## PtSO4 (Im-3m), temperature: 300
ML-DFT (r2SCAN) results
mean lattice thermal conductivity with one isotope of each element at 300 K by the Boltzmann equation in r2SCAN: 8.3 W/(m K)

## CaLu2O6 (P-31m)
ML-DFT (r2SCAN) results
mean lattice thermal conductivity with one isotope of each element at 300 K by the Boltzmann equation in r2SCAN: 7.3 W/(m K)

## tetragonal SnCoCs2Se4 (I-42m), at 300 K
ML-DFT (r2SCAN) results
isotopically pure lattice thermal conductivity: 1.26 W/(m K)

## orthorhombic PaBa3Sb3O (Pnma)
ML-r2SCAN+rVV10 results
mean lattice thermal conductivity with one isotope of each element at 300 K by the Boltzmann equation in r2SCAN: 1.79 W/(m K)

## tetragonal IrNiSbO6 (P42nm), at 300 K
ML-r2SCAN+U results
isotopically pure lattice thermal conductivity: 28.8 W/(m K)

## rhombohedral WIn6O12 (R-3), temperature: 300
ML-DFT (r2SCAN) results
mean lattice thermal conductivity with one isotope of each element at 300 K by the Boltzmann equation in r2SCAN: 3.4 W/(m K)

## triclinic SnSi5 (P-1), at 300 K
ML-DFT (r2SCAN) results
isotopically pure lattice thermal conductivity: 27.4 W/(m K)

## hexagonal Ga3InY2O9 (P63cm), at 300 K
ML-DFT (r2SCAN) results
isotopically pure lattice thermal conductivity: 11.2 W/(m K)

## monoclinic NiKF5 (P21)
ML-DFT (r2SCAN) results
mean lattice thermal conductivity with one isotope of each element at 300 K by the Boltzmann equation in r2SCAN: 0.88 W/(m K)

## Th2CaP2O2 (P-4m2), temperature: 300
ML-DFT (r2SCAN) results
mean lattice thermal conductivity with one isotope of each element at 300 K by the Boltzmann equation in r2SCAN: 7.1 W/(m K)

## ThZr2O6 (Amm2), at 300 K
ML-DFT (r2SCAN) results
isotopically pure lattice thermal conductivity: 5.3 W/(m K)

## Li2SnMoO6 (R3)
ML-DFT (r2SCAN) results
mean lattice thermal conductivity with one isotope of each element at 300 K by the Boltzmann equation in r2SCAN: 5.0 W/(m K)

## rhombohedral InMoP3O12 (R-3), at 300 K
ML-DFT (r2SCAN) results
isotopically pure lattice thermal conductivity: 1.72 W/(m K)

## rhombohedral NbBiAg2O6 (R3)
ML-DFT (r2SCAN) results
mean lattice thermal conductivity with one isotope of each element at 300 K by the Boltzmann equation in r2SCAN: 1.26 W/(m K)

## BiScO3 (Pnma), at 300 K
ML-DFT (r2SCAN) results
isotopically pure lattice thermal conductivity: 3.13 W/(m K)

## ZnCd4Te2Se3 (Cm), at 300 K
ML-r2SCAN+rVV10 results
isotopically pure lattice thermal conductivity: 3.09 W/(m K)